ML-r²SCAN predicts that zirconium gold germanide (Zr₃Au₇Ge₄) (space group Imm2) has a plasma frequency ω_p of 2.58 eV. ML-DD-RSH-CAM gives a V_N center in SrMg₃GeN₄ (space group I4₁/a) (remark: further charges may be stable) a trap level E_t − E_v (0/+) of 3.58 eV. ML-r²SCAN predicts that B₀.₉₁Hf₀.₀₉O₁.₅₄₅ glass (remark: a learned potential made the glass) has a dielectric constant κ (static) of 4.46. ML-r²SCAN predicts that a (100)-oriented surface of Ca-Sn compound Ca₃Sn (space group I4/mmm) has a work function φ of 2.72 eV.